Task: estimate the ML-r2SCAN+rVV10 result for melt-quenched amorphous Hf0.42Ti0.35Zr0.23Ox (remark: a learned potential made the glass).
Answer: Young's modulus 137 GPa

Q: What does ML-r2SCAN+rVV10 give for melt-quenched amorphous Hf0.62Ba0.21Ta0.17O1.88 (remark: a learned potential made the glass)?
A: The Young's modulus is 100 GPa.

Task: estimate the ML-r2SCAN+rVV10 result for amorphous Si25Zr36Nb27O12 at 2.773 g/cm³ (remark: a learned potential made the glass).
Answer: Young's modulus 172 GPa

Task: estimate the ML-r2SCAN+rVV10 result for amorphous Zn66Co26Sn8 oxide (remark: a learned potential made the glass).
Answer: Young's modulus 97 GPa

Q: What does ML-r2SCAN+rVV10 give for melt-quenched amorphous silicon magnesium oxynitride (Si0.5Mg0.5O1.167N0.222) (remark: a learned potential made the glass)?
A: The Young's modulus is 117 GPa.

Q: What does ML-r2SCAN+rVV10 give for amorphous Hf92S4Ge4 oxide (remark: a learned potential made the glass)?
A: The Young's modulus is 144 GPa.

Q: What does ML-r2SCAN+rVV10 give for melt-quenched amorphous Te0.53S0.29Si0.18 (remark: a learned potential made the glass)?
A: The Young's modulus is 15.9 GPa.

Task: estimate the ML-r2SCAN+rVV10 result for melt-quenched amorphous Si0.91K0.09O1.87 (remark: a learned potential made the glass).
Answer: Young's modulus 59 GPa